{"formula": "Ba3SrTa2O9", "sg": "P63/mmc", "case": "barium vacancy migration, ion charge: 2, path: the easiest", "xc": "ML-r2SCAN on a learned potential's paths", "migration energy [eV]": 2.02}
{"formula": "Y6GaCu2Sn6", "sg": "Cmc21", "case": "Sn_i migration, path: the easiest", "xc": "ML-r2SCAN on a learned potential's paths", "migration energy [eV]": 0.53}
{"formula": "BaSn4O9", "sg": "Pmmn", "case": "Ba migration by the interstitial mechanism, charge: 2, path: the easiest", "xc": "ML-HSE06 on a learned potential's paths", "migration energy [eV]": 2.33}
{"formula": "RhGe2", "sg": "I4/mcm", "case": "Rh migration by the vacancy mechanism, path: the easiest", "xc": "ML-r2SCAN on a learned potential's paths", "migration energy [eV]": 1.65}
{"formula": "scheelite CaWO4", "case": "calcium vacancy migration, ion charge: 2, path: the easiest", "xc": "ML-HSE06 on a learned potential's paths", "migration energy [eV]": 1.84}
{"formula": "InN", "sg": "P63mc", "case": "In_i migration, ion charge: 3, path: the easiest", "xc": "ML-r2SCAN on a learned potential's paths", "migration energy [eV]": 0.81}
{"formula": "CsErS2", "sg": "P63/mmc", "case": "Cs migration by the interstitial mechanism, charge: 1, path: the easiest", "xc": "ML-HSE06 on a learned potential's paths", "migration energy [eV]": 0.16}
{"formula": "Rb3P11", "sg": "Pbcn", "case": "Rb migration by the vacancy mechanism, charge: 2, path: the easiest", "xc": "ML-HSE06 on a learned potential's paths", "migration energy [eV]": 0.50}
{"formula": "BiScS3", "sg": "Pnma", "case": "Bi migration by the vacancy mechanism, charge: 3, path: the easiest", "xc": "ML-HSE06 on a learned potential's paths", "migration energy [eV]": 1.43}
{"formula": "SP2", "sg": "P6/mmm", "case": "phosphorus vacancy migration, path: the easiest", "xc": "ML-r2SCAN on a learned potential's paths", "migration energy [eV]": 0.74}
{"formula": "Ca2Ge", "sg": "Fm-3m", "case": "calcium vacancy migration, ion charge: 2, path: the easiest", "xc": "ML-HSE06 on a learned potential's paths", "migration energy [eV]": 0.50}
{"formula": "Dy2AlGa2", "sg": "P4/mbm", "case": "dysprosium vacancy migration, path: the easiest", "xc": "ML-r2SCAN on a learned potential's paths", "migration energy [eV]": 1.96}
{"formula": "Ta3Co", "sg": "Pm-3n", "case": "tantalum vacancy migration, path: the easiest", "xc": "ML-r2SCAN on a learned potential's paths", "migration energy [eV]": 0.90}
{"formula": "Sc3SnB", "sg": "Pm-3m", "case": "Sc migration by the vacancy mechanism, path: the easiest", "xc": "ML-r2SCAN on a learned potential's paths", "migration energy [eV]": 1.45}
{"formula": "Ba4SrAu3", "sg": "Cc", "case": "gold vacancy migration, path: the easiest", "xc": "ML-r2SCAN on a learned potential's paths", "migration energy [eV]": 1.14}
{"formula": "Pm2O3", "sg": "Ia-3", "case": "Pm migration by the vacancy mechanism, charge: 3, path: the easiest", "xc": "ML-r2SCAN on a learned potential's paths", "migration energy [eV]": 2.47}
{"formula": "HoTa3O6", "sg": "P6322", "case": "oxygen vacancy migration, ion charge: -2, path: the easiest", "xc": "ML-r2SCAN on a learned potential's paths", "migration energy [eV]": 1.95}
{"formula": "La2Hf2O7", "sg": "P21/c", "case": "oxygen vacancy migration, ion charge: -2, path: the easiest", "xc": "ML-HSE06 on a learned potential's paths", "migration energy [eV]": 0.48}
{"formula": "BaAgAu4", "sg": "F-43m", "case": "barium vacancy migration, path: the easiest", "xc": "ML-r2SCAN on a learned potential's paths", "migration energy [eV]": 1.48}
{"formula": "Sr3Y7In7Mo2O30", "sg": "C2/c", "case": "yttrium vacancy migration, ion charge: 3, path: the easiest", "xc": "ML-HSE06 on a learned potential's paths", "migration energy [eV]": 2.61}
{"formula": "Mg2MnRh9", "sg": "P4/mmm", "case": "Rh_i migration, path: the easiest", "xc": "ML-r2SCAN on a learned potential's paths", "migration energy [eV]": 0.49}
{"formula": "SnSbBS4", "sg": "P-3m1", "case": "Sb_i migration, ion charge: 2, path: the easiest", "xc": "ML-HSE06 on a learned potential's paths", "migration energy [eV]": 0.53}
{"formula": "LaGe2S4", "sg": "P21/m", "case": "germanium vacancy migration, ion charge: 2, path: the easiest", "xc": "ML-HSE06 on a learned potential's paths", "migration energy [eV]": 1.04}
{"formula": "Ti7MoN8", "sg": "Fm-3m", "case": "nitrogen vacancy migration, path: the easiest", "xc": "ML-r2SCAN on a learned potential's paths", "migration energy [eV]": 3.37}